Surrogate-model predictions:

Task: estimate the ML-r²SCAN+rVV10 result for the MoSi₂(110)/1L-HfS₂ junction.
Answer: unrelaxed interfacial cleavage energy 0.76 J/m2

Task: estimate the ML-r²SCAN with HSE06 band edges result for the point defect Ga_Ge in tetragonal ordered Ge₀.₅Si₀.₅O₂ (I4₁/amd, tetragonal) (remark: further charges may be stable).
Answer: (0/-1) charge transition level above the VBM 1.58 eV

Task: estimate the ML-r²SCAN result for a single germanium impurity atom in face-centered cubic Au.
Answer: heat of solution ΔH_sol from the pure element 0.65 eV

Q: What does ML-r²SCAN+D4 give for monoclinic Cr₂NiTe₆ (C2/m, monoclinic)?
A: The formation energy per atom is -0.30 eV/atom.